# Approximate values from a learned model (not simulated directly)

crystal	symmetry	system	method	remark	result
BiK3O	C2/m	interstitial iodine	an ML model of the study of a defect (r2SCAN+rVV10, against HSE06's band edges)	further charges may be stable	defect's formation energy in mid-gap, under the growth that favours it 1.71 eV
AgYCaSe3	P21/m	yttrium vacancy, under the most favorable growth conditions for the defect	ML-r2SCAN with HSE06 band edges	further charges may be stable	formation energy with Fermi level in mid gap 1.18 eV
SiC (silicon carbide)	P63mc	aluminum atom occupying a silicon lattice site	an ML model of the study of a defect (r2SCAN, against HSE06's band edges)	further charges may be stable	defect's formation energy in mid-gap, under the growth that favours it 0.67 eV
ordered In0.5Al0.5N	Pmc21	interstitial hydrogen	an ML model of the study of a defect (r2SCAN, against HSE06's band edges)	further charges may be stable	defect's formation energy in mid-gap, under the growth that favours it 0.83 eV
N-phase sodium niobate	-	interstitial hydrogen	an ML model of the study of a defect (r2SCAN, against HSE06's band edges)	further charges may be stable	defect's formation energy in mid-gap, under the growth that favours it -0.16 eV
ordered Mg0.2Cd0.8Te	R3m	nitrogen atom occupying a tellurium lattice site, under the most favorable growth conditions for the defect	ML-r2SCAN+rVV10 with HSE06 band edges	further charges may be stable	formation energy with Fermi level in mid gap 2.22 eV
ZnGeAs2 (zinc germanium arsenide)	I-42d	arsenic vacancy, under the most favorable growth conditions for the defect	ML-r2SCAN with HSE06 band edges	further charges may be stable	formation energy with Fermi level in mid gap 1.70 eV
ZrO2 (zirconia)	Pca21	nitrogen atom occupying an oxygen lattice site, under the most favorable growth conditions for the defect	ML-r2SCAN with HSE06 band edges	further charges may be stable	formation energy with Fermi level in mid gap 1.57 eV
U3PbTl4O12	Im-3m	chlorine atom occupying an oxygen lattice site	an ML model of the study of a defect (r2SCAN, against HSE06's band edges)	further charges may be stable	defect's formation energy in mid-gap, under the growth that favours it 1.62 eV
SnBa2P2	P21/c	lanthanum atom occupying a barium lattice site, under the most favorable growth conditions for the defect	ML-r2SCAN+rVV10 with HSE06 band edges	further charges may be stable	formation energy with Fermi level in mid gap 0.34 eV
ScLi3O3	P-31m	oxygen vacancy, under the most favorable growth conditions for the defect	ML-r2SCAN with HSE06 band edges	further charges may be stable	formation energy with Fermi level in mid gap -0.20 eV
ZrY2CaO6	R3	antisite yttrium on the zirconium sublattice, under the most favorable growth conditions for the defect	ML-r2SCAN with HSE06 band edges	further charges may be stable	formation energy with Fermi level in mid gap -0.42 eV
La3Cu3Bi4	I-43d	Mg on La's site, in the growth that favours it most	ML-r2SCAN+rVV10 with HSE06 band edges	further charges may be stable	formation energy with Fermi level in mid gap 1.04 eV
Al2MgC2	P-3m1	zirconium atom occupying a magnesium lattice site, under the most favorable growth conditions for the defect	ML-r2SCAN with HSE06 band edges	further charges may be stable	formation energy with Fermi level in mid gap 1.27 eV
Ag2ZnSiS4	Pmn21	Y on Si's site, in the growth that favours it most	ML-r2SCAN with HSE06 band edges	further charges may be stable	formation energy with Fermi level in mid gap 1.28 eV
WO3 (tungsten trioxide)	Pna21	interstitial palladium, under the most favorable growth conditions for the defect	ML-r2SCAN with HSE06 band edges	further charges may be stable	formation energy with Fermi level in mid gap -0.64 eV
Mg2AsN3	Cmc21	interstitial sodium	an ML model of the study of a defect (r2SCAN, against HSE06's band edges, with one trapped carrier's self-interaction removed)	further charges may be stable	defect's formation energy in mid-gap, under the growth that favours it 2.95 eV
CaGa2O4 (calcium gallate)	Pna21	interstitial copper, under the most favorable growth conditions for the defect	ML-r2SCAN with HSE06 band edges	further charges may be stable	formation energy with Fermi level in mid gap 0.97 eV
MgRb2GeTe4	I-42m	rubidium vacancy, under the most favorable growth conditions for the defect	ML-r2SCAN with HSE06 band edges	further charges may be stable	formation energy with Fermi level in mid gap 0.69 eV
Al3Sc5Mg4S16	P2	antisite magnesium on the aluminum sublattice	an ML model of the study of a defect (r2SCAN+rVV10, against HSE06's band edges)	further charges may be stable	defect's formation energy in mid-gap, under the growth that favours it 0.42 eV
double perovskite MgLa2GeO6	-	interstitial hydrogen	an ML model of the study of a defect (r2SCAN, against HSE06's band edges)	further charges may be stable	defect's formation energy in mid-gap, under the growth that favours it 1.83 eV
Na2SO4·8H2O	P-1	interstitial lithium	an ML model of the study of a defect (r2SCAN, against HSE06's band edges)	further charges may be stable	defect's formation energy in mid-gap, under the growth that favours it 1.12 eV
Pb2SiAs3	P3121	sulfur atom occupying an arsenic lattice site, under the most favorable growth conditions for the defect	ML-r2SCAN+rVV10 with HSE06 band edges	further charges may be stable	formation energy with Fermi level in mid gap 0.96 eV
MoMg3N4	P-1	antisite molybdenum on the magnesium sublattice, under the most favorable growth conditions for the defect	ML-r2SCAN with HSE06 band edges	further charges may be stable	formation energy with Fermi level in mid gap 1.15 eV
VCuLa3Se7	P63	zirconium atom occupying a lanthanum lattice site, under the most favorable growth conditions for the defect	ML-r2SCAN with HSE06 band edges	further charges may be stable	formation energy with Fermi level in mid gap 1.11 eV
BeZn3O4	Pmn21	aluminum atom occupying a zinc lattice site, under the most favorable growth conditions for the defect	ML-r2SCAN with HSE06 band edges	further charges may be stable	formation energy with Fermi level in mid gap -0.83 eV
ordered PtGe0.75Si0.25Te	R3	interstitial hydrogen	an ML model of the study of a defect (r2SCAN+rVV10, against HSE06's band edges)	further charges may be stable	defect's formation energy in mid-gap, under the growth that favours it 1.44 eV
Er2MgSe4	Fd-3m	Fe on Er's site, in the growth that favours it most	ML-r2SCAN+rVV10 with HSE06 band edges	further charges may be stable	formation energy with Fermi level in mid gap 1.01 eV
Mg2SrN2	P-3m1	aluminum atom occupying a magnesium lattice site, under the most favorable growth conditions for the defect	ML-r2SCAN with HSE06 band edges	further charges may be stable	formation energy with Fermi level in mid gap 0.09 eV
ordered Ge0.1875Si0.8125	P1	boron atom occupying a germanium lattice site	an ML model of the study of a defect (r2SCAN, against HSE06's band edges)	further charges may be stable	defect's formation energy in mid-gap, under the growth that favours it 0.67 eV
Mg5B3O9F	Pnma	nitrogen atom occupying an oxygen lattice site, under the most favorable growth conditions for the defect	ML-r2SCAN with HSE06 band edges	further charges may be stable	formation energy with Fermi level in mid gap 2.11 eV
Na2Al2TeS3	C2	S vacancy, in the growth that favours it most	ML-r2SCAN with HSE06 band edges	further charges may be stable	formation energy with Fermi level in mid gap 1.34 eV